GaO2ScSe (space group P4mm) by ML-r²SCAN => clamped-ion dielectric permittivity ε(∞) 5.66
Ag2S11Ta4 (space group R-3c) by ML-r²SCAN => clamped-ion dielectric permittivity ε(∞) 11.8
CrNbO7Y (space group P-1) by ML-HSE06 => clamped-ion dielectric permittivity ε(∞) 3.72
Cd4H5Mg2Pb4S5 (space group P3) by ML-HSE06 => clamped-ion dielectric permittivity ε(∞) 7.88
Be3ClNa4O12V3 (space group P-43n) by ML-r2SCAN+U => clamped-ion dielectric permittivity ε(∞) 2.75
TlCrP2O7 (space group P21/c) by ML-HSE06 => clamped-ion dielectric permittivity ε(∞) 3.23
Bi2ScAlO6 (space group P21/c) by ML-r²SCAN => high-frequency dielectric constant ε_∞ (r2SCAN) 6.05
GeS4Sc2 (space group Cmm2) by ML-HSEsol => clamped-ion dielectric permittivity ε(∞) 8.6